Estimates from a network trained on simulations for possibly hypothetical materials:

Hf2VO6 (P42/mnm) / ML-r2SCAN+U / modulus of rigidity (G) 109 GPa